Task: estimate the ML-r2SCAN result for orthorhombic Lu2ZnO4 in Imm2, No. 44.
Answer: hole mass 1.87 m_e

Q: What does ML-r2SCAN with HSE06 band edges give for an AuCu/Ge(001) Schottky contact (remark: this method failed a lab check)?
A: The electron barrier is 0.62 eV.

Q: What does ML-r2SCAN give for a Nb3Ru/a-HfO2 stack, interfacial oxygen 2 nm⁻² (remark: a learned potential made the glass; this method failed a lab check)?
A: The effective work function is 3.93 eV.

Task: estimate the ML-r2SCAN+rVV10 with HSE06 band edges result for monolayer SnO on Os(10-10) (remark: this method failed a lab check).
Answer: electron barrier 1.95 eV

Q: What does ML-r2SCAN+rVV10 give for single-layer GaS/As(0001)?
A: The unrelaxed work of separation is 0.22 J/m².

Q: What does ML-r2SCAN+rVV10 give for a-Nb39Sn16Te37Se8 (remark: a learned potential made the glass)?
A: The density is 6.44 g/cm³.

Task: estimate the ML-r2SCAN+rVV10 result for the tetragonal MoO2(001)/ZnSe(110) interface (remark: this method failed a lab check).
Answer: work of separation 0.67 J/m²

Q: What does ML-r2SCAN+rVV10 give for amorphous La36Al29Hf19Si16 oxide (remark: a learned potential made the glass)?
A: The Young's modulus is 98 GPa.

Task: estimate the ML-r2SCAN result for a WNi4/AlSb(110) Schottky contact.
Answer: interface energy 0.49 J/m²

Q: What does ML-r2SCAN give for the monoclinic HfMoO4(20-1) surface in C2/m, No. 12?
A: The ionization energy is 5.41 eV.

Task: estimate the ML-r2SCAN result for a-(HfO2)0.465(Y2O3)0.187(SiO2)0.245(Ta2O5)0.103 (remark: a learned potential made the glass).
Answer: static dielectric constant 15.6

Q: What does ML-r2SCAN+rVV10 give for MgB2(10−11) covered by Ag(001) (remark: this method failed a lab check)?
A: The work of separation is 2.04 J/m².

Q: What does ML-HSE06 give for a-As29Se71 (remark: a learned potential made the glass)?
A: The predicted gap without tail states is 2.16 eV.

Task: estimate the ML-r2SCAN result for trigonal ZrNb2C2 in P-3m1, No. 164.
Answer: formation energy -0.72 eV/atom

Q: What does ML-r2SCAN give for the (10-14) surface of Sc7InO12 in R-3?
A: The adsorption energy of H by r2SCAN is -0.44 eV.

Q: What does ML-r2SCAN give for the hexagonal Sc3AgPd3Au(10-10) surface in P63/mcm, No. 193?
A: The work function is 3.84 eV.